Ca$_3$FeSi$_3$PAu$_2$ in P4mm was studied in ML-DFT-PBEsol, where its shear modulus equals 44.9 GPa. La$_2$MgCu$_2$Ge$_3$Ir$_2$ in P$\bar{3}$m1 was studied in ML-DFT (r2SCAN), where its shear modulus equals 44.7 GPa. Sr2SnGeTe4 in Pm was studied in ML-r2SCAN+rVV10, where its shear modulus equals 18.0 GPa. Within ML-DFT (r2SCAN), ZnMo$_4$Nb$_5$ in Pmmn is found to have a shear modulus of 71 GPa. Rh$_3$Cu$_3$Ti$_{18}$Ra in I4/mmm was studied in ML-DFT (r2SCAN), where its shear modulus equals 45.6 GPa. MgIn2SiN4 in P21/c was studied in ML-DFT (r2SCAN), where its shear modulus equals 73 GPa. Li14ZrIn7N10 in R-3m was studied in ML-DFT (r2SCAN), where its shear modulus equals 50 GPa. Within ML-r2SCAN+rVV10, BeCs$_2$Cl$_4$ in P2$_1$/m is found to have a shear modulus of 7.0 GPa. Within ML-r2SCAN+U, VAlGaF$_6$ in P312 is found to have a shear modulus of 13.1 GPa. PtNiIrZr in Pmmm was studied in ML-DFT (r2SCAN), where its shear modulus equals 120 GPa. Within ML-r2SCAN+rVV10, Ba$_2$PH in Pmm2 is found to have a shear modulus of 18.3 GPa. Rh$_3$AgAl$_3$Mn$_2$ in C222 was studied in ML-DFT (r2SCAN), where its shear modulus equals 73 GPa. AsTe$_2$ in C2 was studied in ML-r2SCAN+rVV10, where its shear modulus equals 11.0 GPa. Within ML-DFT (r2SCAN), Au$_4$Sc$_2$Ge$_5$ in I4/mmm is found to have a shear modulus of 27.2 GPa. C$_4$H$_{10}$N$_{14}$O$_3$ in P$\bar{1}$ was studied in ML-r2SCAN+rVV10, where its shear modulus equals 8.6 GPa. Within ML-r2SCAN+rVV10, YCo2C2 in P-1 is found to have a shear modulus of 78 GPa. SrMoN3 in C2/m was studied in ML-DFT (r2SCAN), where its shear modulus equals 46.1 GPa. Within ML-r2SCAN+U, Na2PuBr6 in P-42m is found to have a shear modulus of 5.4 GPa. Within ML-DFT (r2SCAN), Hf4C3As in Cmcm is found to have a shear modulus of 150 GPa. Rh$_6$Pd$_6$Cu$_5$Co$_4$Sc$_9$ in P4/mmm was studied in ML-DFT (r2SCAN), where its shear modulus equals 62 GPa. Within ML-DFT (r2SCAN), ordered Ba$_{0.5}$Sr$_{0.5}$H$_2$ in P$\bar{1}$ is found to have a shear modulus of 19.5 GPa. Within ML-DFT (r2SCAN), Mo$_3$FeTaAs$_3$ in Amm2 is found to have a shear modulus of 80 GPa. Sc$_2$SeS$_2$ in Fddd was studied in ML-r2SCAN+rVV10, where its shear modulus equals 41.0 GPa. Within ML-DFT (r2SCAN), Rh$_5$Ge in R32 is found to have a shear modulus of 90 GPa.